Rough figures, taken from calculations and perturbed at random.

Entry for a vacancy–Zn defect pair (v_N–Zn_Ga) in wurtzite gallium nitride (P63mc): approximate DFT (r2SCAN) Eb (isolated defects minus complex) for Zn_Ga′ + v_N••• → (Zn_Ga–v_N)•• = 1.85 eV.
For a Mg–C defect pair (Mg_B–C_B) in h-boron nitride (P63/mmc) (remark: C_B–Mg_B(-2) has rearranged away from the named sites), the (2−/0) defect level above the top of the valence band expected from approximate hybrid DFT (HSE06) is 4.6 eV.
We report the approximate r²SCAN+rVV10 with HSE06 band edges valence band offset ΔEv (positive if lower in HfSeS) for a HfSeS/W0.75Mo0.25Se2 heterobilayer (remark: this method failed a lab check: barrier for holes) as 1.11 eV.
The approximate PBE0 functional places the (1−/0) defect level above the top of the valence band for a vacancy–Ge defect pair (v_O–Ge_Al) in alpha-alumina (R-3c) (remark: Ge_Al–v_O can rearrange into a lower defect) at 6.42 eV.
If you need the valence band offset ΔEv (positive if lower in ZrCl2) for MgAl2O4(111) [Fd-3m] on top of ZrCl2(0001) [R3m], approximate r²SCAN+rVV10 with HSE06 band edges gives about -1.3 eV.
Entry for Si on Hf's site next to Ta on Hf's site in HfZrO4 (Pc, an ordered alloy): approximate DFT (r2SCAN) Eb (isolated defects minus complex) for Si_Hf′ + Ta_Hf× → (Si_Hf–Ta_Hf)′ = about -0.02 eV.
For Pb in place of Ge or Si at the interface of Ge on Si(110) (1.59×10¹⁴ per cm²), the energy for Si-site substitution in the third atomic layer of Si with respect to the main interfacial site expected from approximate DFT (r2SCAN) is about 0.00 eV.
[approximate DFT (r2SCAN)] The migration barrier in all three dimensions for migration of the Nb_Zr–v_Zr pair in rock salt zirconium nitride (Fm-3m) is about 4.30 eV.
For the barrier height ΦBn for ScB2 deposited on BeTe(001) (remark: this method failed its lab check), the approximate r²SCAN with HSE06 band edges value is 0.7 eV.
For substitutional P on the Sb site at the InAs/GaSb(001) interface (1.33·10¹⁴ at./cm²), we find the approximate hybrid DFT (HSE06) segregation energy E_seg from the GaSb interior to be -0.1 eV.
Here the (1−/0) defect level below the bottom of the conduction band for a vacancy–Hf defect pair (v_Al–Hf_Al) in alpha-alumina (R-3c) is given by approximate hybrid DFT (HSE06) as 6.60 eV.
If you need the conduction band offset ΔEc (positive if lower in In0.875Ga0.125As0.5Sb0.5) for the In0.875Ga0.125As0.5Sb0.5/In0.9375Al0.0625As0.75Sb0.25 heterojunction, strained to GaSb (001), approximate HSE06 + spin-orbit coupling gives about 0.09 eV.
The approximate DFT (r2SCAN) functional places the (2−/1−) defect level above the top of the valence band for a Sr–Cl defect pair (Sr_Zr–Cl_O) in monoclinic zirconia (P21/c) at about 4.23 eV.
Method: approximate r²SCAN with HSE06 band edges; property: barrier height ΦBp; structure: Pb deposited on 3C-SiC(110) (remark: this method failed its lab check); value: about 1.6 eV.
The approximate HSE06 + spin-orbit coupling value of the conduction band offset ΔEc (positive if lower in Al0.9375Ga0.0625Sb) for the Ga0.0625Al0.9375Sb/InAs heterojunction, strained to Al0.9375Ga0.0625Sb (001) is -1.58 eV.
